According to ML-r²SCAN, Cs3As2PO6 (P21/m) has an electronic dielectric constant of 2.8.
At the ML-r²SCAN level, EuNb₂₄SbPt₁₀Au₃ (#166) shows a shear modulus G of 76 GPa.